These notes report only estimates from a machine-learned model of what the named methods would give, not calculations or measurements. Some random noise has been added.

In the ML-predicted r2SCAN description of an interface between NbGe2 and Si(001) containing interstitial Na (remark: an idealized interface), the dopant segregation energy is about -1.1 eV.
With the ML-predicted r2SCAN functional, the minimum segregation energy (interface minus semiconductor interior, at the most favourable site) for one S atom in an interstitial position at the interface of YGa2 (relaxed from COD 1523117) on Si(001) (remark: an idealized interface) works out to -4.9 eV.
Within ML-predicted r2SCAN, the interfacial segregation energy for an interface between ZrGe and Ge(111) containing one H atom in an interstitial position (remark: an idealized interface) comes to -0.49 eV.
System: the TiAl/Si(111) interface with Al occupying one Si site (remark: an idealized interface); functional: ML-predicted r2SCAN; best-site segregation energy: -1.52 eV.
Entry for an extra Co atom between lattice sites at the buried interface of PdSi-covered Ge(001) (remark: an idealized interface): ML-predicted r2SCAN interfacial dopant segregation energy = -2.86 eV.
The value we adopt for the ML-predicted r2SCAN interfacial segregation energy of the Pt2Si/Si(111) interface with interstitial Ta (remark: an idealized interface) is -2.5 eV.
According to ML-predicted r2SCAN, the best-site segregation energy for the C_Si substitutional defect at the Si(001) face beneath a layer of amorphous SnO2 (remark: an idealized interface; a learned potential made the glass) equals -2.0 eV.
We consider a single Au interstitial in the interfacial region of ZrGe (FeB type)/SiGe(001) (remark: an idealized interface), for which the ML-predicted r2SCAN segregation energy (best interface site versus semiconductor bulk, negative values favour pile-up) is -2.7 eV.
